interface of InAlAs (In fraction 0.875) with InAlAs (In fraction 0.375) on a (001) InAs0.6875P0.3125 substrate by ML-HSE06 + SOC (remark: this method failed a lab check) => VBO (first layer relative to the second layer) 0.10 eV
In0.25Ga0.75Sb/In0.6875Ga0.3125As on In0.625Al0.375As(001) by ML-HSE06 + SOC (remark: this method failed a lab check) => VBO (first layer relative to the second layer) 0.88 eV
interface of Al0.1875Ga0.8125As0.75P0.25 with AlGaAs (Al fraction 0.4375) on a (001) AlAs0.25P0.75 substrate by ML-HSE06 + SOC (remark: this method failed a lab check) => VBO (first layer relative to the second layer) 0.00 eV
CdTe/Hg0.375Cd0.625S0.3125Te0.6875 on CdTe(110) by ML-HSE06 + SOC (remark: this method failed a lab check) => VBO (first layer relative to the second layer) -0.08 eV
interface of ZnMgSe (Zn fraction 0.6875) with Zn0.6875Mg0.3125S0.125Se0.875 on a (001) GaAs substrate by ML-HSE06 + SOC (remark: this method failed a lab check) => VBO (first layer relative to the second layer) 0.07 eV
ZnSe0.5625S0.4375/MgTe on CdTe(110) by ML-HSE06 + SOC (remark: this method failed a lab check) => VBO (first layer relative to the second layer) 0.36 eV
CdTe/In0.75Al0.25P on Zn0.9375Mg0.0625Te(110) by ML-HSE06 + SOC (remark: this method failed a lab check) => VBO (first layer relative to the second layer) 0.51 eV
interface of InGaAs (In fraction 0.4375) with In0.1875Al0.8125As0.5625Sb0.4375 on a (001) InAs0.375P0.625 substrate by ML-HSE06 + SOC (remark: this method failed a lab check) => VBO (first layer relative to the second layer) 0.09 eV
interface of Al0.5625Ga0.4375P0.6875Sb0.3125 with Ge on a (110) Ge substrate by ML-HSE06 + SOC (remark: this method failed a lab check) => VBO (first layer relative to the second layer) -0.71 eV
GaAs0.8125P0.1875/Al0.4375Ga0.5625As on GaAs(001) by ML-HSE06 + SOC (remark: this method failed a lab check) => VBO (first layer relative to the second layer) 0.20 eV
interface of AlAsP (P fraction 0.1875) with MgS on a (001) MgS substrate by ML-HSE06 + SOC (remark: this method failed a lab check) => VBO (first layer relative to the second layer) 2.15 eV
Al0.25Ga0.75As/InP on InP(001) by ML-HSE06 + SOC (remark: this method failed a lab check) => VBO (first layer relative to the second layer) 0.48 eV